Output of a DFT surrogate for real and hypothetical materials (not calculations).

## SrLa₃ZrInN₆ (space group Cmc2₁)
ML-r2SCAN meta-GGA results
formation enthalpy: -1.30 eV atom⁻¹

## EuTi4GaFe7Mo2 (space group P-1)
ML-r2SCAN meta-GGA results
formation enthalpy: -0.09 eV atom⁻¹

## Ba2Sr2CaS5 (space group R3)
ML-HSE06 with spin-orbit coupling where it matters, averaged at 300 K, over all directions results
⟨m_h*⟩ (HSE06): 1.05 m_e

## Ca5Mg4In (space group P4/mmm)
ML-r²SCAN+rVV10 results
shear modulus: 17.2 GPa

## Ta₄BeAl (space group I422), (100) surface plane
ML-r2SCAN meta-GGA results
work function φ: 4.23 eV

## W(110) on Sr2TiO4(001) (K2NiF4 structure)
ML-r²SCAN+rVV10 results
remark: this method failed a lab check
reversible work per unit area to separate the interface into two free surfaces: 1.38 J/m2

## GdTmMn₄CoGe₂ (space group I4/mmm)
ML-r2SCAN meta-GGA results
shear modulus: 59 GPa

## NaCl-type LuN (100)/orthorhombic InGaN₂ (010) [wurtzite (10-10)] stack
ML-r²SCAN+rVV10 with HSE06 band edges results
barrier height for holes going from LuN to InGaN₂: 1.00 eV

## amorphous Hf₃₈.₅Zr₂O₁₆.₇N₄₂.₉
ML-r²SCAN+rVV10 results
remark: a learned potential made the glass
tensile modulus: 170 GPa

## Rb3Y2RuAu2F19 (space group C222)
ML-r2SCAN meta-GGA results
CBM effective mass: 17.0 m_e

## Ca6Ti12AuO33 (space group C2/m)
ML-r2SCAN meta-GGA results
remark: without LO-TO splitting
top zone-centre optical mode: 819 cm⁻¹

## radium telluride (space group Fm3̄m)
ML-r²SCAN+rVV10 results
shear modulus: 16.5 GPa

## double-layer In₂Se₅
ML-r²SCAN+rVV10 results
remark: this method failed a lab check
energy per unit area required to separate the layers: 0.317 J/m2

## IrO₂ contact to H-terminated diamond (001)
ML-r²SCAN with HSE06 band edges results
remark: this method failed a lab check
n-type SBH: 4.91 eV

## Ac₂C₂N (space group I4₁/amd)
ML-r²SCAN+rVV10 results
shear modulus: 38.1 GPa

## Nb₆SiC₃ (space group P2₁/m), (011) surface plane
ML-r2SCAN meta-GGA results
work function φ: 3.93 eV

## amorphous Si₂₀.₆Y₁₄.₁Al₅.₆O₃₇.₆N₂₂.₁
ML-r2SCAN meta-GGA results
remark: a learned potential made the glass
energy of formation: -2.53 eV atom⁻¹

## amorphous B43Al30Si21Zr6 oxide
ML-r2SCAN meta-GGA results
remark: a learned potential made the glass
ε_s: 5.30

## HfAgSn2 (space group Pmma)
ML-r2SCAN meta-GGA results
formation enthalpy: -0.12 eV atom⁻¹

## Fe₂ReSi (space group P4/mmm), (001) surface plane
ML-r2SCAN meta-GGA results
surface energy σ: 2.38 J/m2

## InSe (0001) [P6₃/mmc]/rhombohedral LaAlO₃ (011̄2) stack
ML-r²SCAN+rVV10 with HSE06 band edges results
barrier height for holes going from InSe to LaAlO₃: 0.31 eV

## double-layer ScSiS
ML-r²SCAN+rVV10 results
remark: this method failed a lab check
energy per unit area required to separate the layers: 0.403 J/m2

## amorphous Co-B-Ta (22 at.% B and 21 at.% Ta, balance Co)
ML-r2SCAN meta-GGA results
remark: a learned potential made the glass
formation energy E_f: -0.08 eV atom⁻¹

## NaAgBi (space group P6̄2m), (202̄1) surface plane
ML-r²SCAN+rVV10 results
surface energy σ: 0.55 J/m2

## amorphous Te-Sb-As (18 at.% Sb and 18 at.% As, balance Te)
ML-r²SCAN+rVV10 results
remark: a learned potential made the glass
tensile modulus: 20.5 GPa

## SrGeBi (space group Cmcm)
ML-r²SCAN+rVV10 results
incompressibility: 41.9 GPa

## Al₃GaAg₄Te₂Se₆ (space group P1̄)
ML-r²SCAN and r²SCAN+rVV10 results
high-frequency relative permittivity: 6.79

## SrMg₂Br₃Cl₃ (space group I4/mmm)
ML-HSE06 hybrid DFT results
high-frequency relative permittivity: 3.05

## FeP3S9 (space group Cc)
ML-r²SCAN+U results
shear modulus: 10.9 GPa

## Sb (space group R-3m), dilute Mn solute
ML-r²SCAN+rVV10 results
solution energy referenced to the solute's elemental chemical potential: 0.63 eV

## Y3Ga2Zn (space group P-3m1), (11-20) surface
ML-r2SCAN meta-GGA results
surface energy σ: 1.14 J/m2

## copper gallium diselenide (space group I4̄2d), substitutional Y on the Cu site (Y_Cu), growth conditions most conducive to defect formation
ML-r²SCAN with HSE06 band edges results
remark: further charges may be stable
formation energy with the Fermi level at midgap: 2.46 eV